glassy Mg0.89La0.11O0.453N0.401 / ML-r²SCAN (remark: a learned potential made the glass) / static dielectric constant ε_0: 14.1
intermetallic AgAu4In in C2/m, no. 12, In–Ag exchange defect, charge: 0 / ML-r²SCAN / energy required to interchange two atoms on nearby lattice sites: 0.03 eV
europium gadolinium sulfide EuGd2S4 in I-42d, no. 122, for T = 300 K / ML-r²SCAN+rVV10 / monoisotopic lattice thermal conductivity: 1.94 W/(m K)
glassy Hf13Te41Se46 / ML-r²SCAN with HSE06's shift (remark: a learned potential made the glass; this method failed a lab check) / estimated E_g (Tauc): 0.93 eV
calcium aluminum zirconium oxide CaAl2ZrO6 in Cmcm, no. 63 / ML-r²SCAN / shear modulus G: 82 GPa
glassy 82.4SiO2–10In2O3–7.6Ta2O5 (mol%) / ML-r²SCAN+rVV10 (remark: a learned potential made the glass) / density: 3.62 g/cc
Ba3Al2TeO9 in P-3m1, no. 164 / ML-HSE06 / estimated bandgap: 2.94 eV
La impurity in Ni at T = 450 K / ML-r²SCAN / Gibbs free energy of grain boundary segregation: -2.20 eV
intermetallic Pt9Ag17Sn(11-20) surface in R3m, no. 160 / ML-r²SCAN / surface formation energy: 1.25 J/m²
SrAl3V6P13O47 in C2/m / ML-HSE06 / estimated bandgap: 2.85 eV
intermetallic Mg3Cu2Al7 in R-3m, no. 166 / ML-r²SCAN / ω_p: 6.02 eV
BeAl15Hf7VO40 in P1, no. 1 / ML-r²SCAN0 / formation energy from the elements: -3.44 eV atom⁻¹
intermetallic CoCu2Al7 in P4/mnc, no. 128 / ML-r²SCAN / shear modulus G: 78 GPa
Hf2VZn3Fe2Ir4 in Fm-3m, no. 225 / ML-r²SCAN / estimated bandgap: 0.00 eV
La4N2Te2Se in C2/m / ML-r²SCAN+rVV10 / formation energy from the elements: -1.97 eV atom⁻¹
ZrTaAlC in P-3m1, (01-11) surface / ML-r²SCAN / surface formation energy: 2.18 J/m²
NaGdTi16Ge14O48 in R3, no. 146 / ML-r²SCAN+U+rVV10 / estimated bandgap: 1.36 eV
orthorhombic Mg2SiO4(101) on top of tetragonal CuGaSe2(101) / ML-r²SCAN+rVV10 with HSE06 band edges / valence band offset ΔE_v (positive if lower in CuGaSe2): -2.68 eV
Mn2Ga5 on AlGaSb2(001) / ML-r²SCAN / interfacial energy: 1.29 J/m²
InGa3Co6Ru in I4/mmm / ML-r²SCAN / formation energy from the elements: -0.04 eV atom⁻¹
CaPdPt2O6 in P1 / ML-r²SCAN / conduction-band effective mass: 2.32 m₀
Tl(0001)/MgWO4(−111) (wolframite structure) interface / ML-r²SCAN+rVV10 (remark: this method failed a lab check) / work of separation (WoS): 0.40 J/m²
intermetallic LaZrNi2(301) surface in P4/mmm, no. 123 / ML-r²SCAN / work function: 2.99 eV
MgZr3Sn2Pd3Au in R3m, no. 160 / ML-r²SCAN / shear modulus G: 42.7 GPa